Q: What does ML-DFT-HSE06 give for FeGe16Si6O44(VO4) [P1, triclinic]?
A: The predicted E_gap is 4.26 eV.

Q: What does ML-r2SCANh give for LaAgTe [P63/mmc]?
A: The predicted E_gap is 0.07 eV.

Q: What does ML-r2SCAN+U give for the lithium zinc nickel oxide LiZn5Ni24O30 [C2/m, monoclinic]?
A: The predicted E_gap is 0.08 eV.

Q: What does ML-DFT-HSE06 give for C_As in B6As (boron subarsenide) [R-3m, rhombohedral] (remark: further charges may be stable)?
A: The (0/-) defect level above the top of the valence band is 0.39 eV.